Surrogate-model predictions

When cubic ThTe (110)/cubic Co₂FeAl (100) is calculated with estimated r²SCAN+rVV10, the work of interfacial separation is 3.4 J/m².